A fitted model's guesses for materials that may not exist

compound; method; remark; tensile modulus [GPa]
Fe-Co-Y glass (12 at.% Co and 10 at.% Y, balance Fe); ML-r²SCAN; "a learned potential made the glass; the modulus is about 15% above a fully relaxed glass's"; 117
YSiZnBON glass (18.4 at.% Y, 14 at.% Si, 4.8 at.% Zn, 2.8 at.% B, 50.3 at.% O and 9.6 at.% N); ML-r²SCAN+rVV10; a learned potential made the glass; 103
amorphous In75Ga20Ge5 oxide; ML-r²SCAN+rVV10; a learned potential made the glass; 108
lanthanum niobium scandium oxide glass (Nb/(La+Nb+Sc) = 0.29, Sc/(La+Nb+Sc) = 0.22); ML-r²SCAN+rVV10; a learned potential made the glass; 90